{"formula": "orthorhombic barium disilicate", "sg": "Cmce, No. 64", "xc": "ML-r²SCAN", "energy offset between the first and second valence bands [eV]": 0.005}
{"formula": "monoclinic Be₆Ge₃Se₈S₄", "sg": "C2/m, No. 12", "xc": "ML-r²SCAN", "energy offset between the first and second valence bands [eV]": 0.024}
{"formula": "orthorhombic MgCa₂S₃", "sg": "Immm, No. 71", "xc": "ML-r²SCAN", "energy offset between the first and second valence bands [eV]": 0.008}
{"formula": "PdAs2Br2", "sg": "R-3m", "xc": "ML-r2SCAN+rVV10", "energy offset between the first and second valence bands [eV]": 0.301}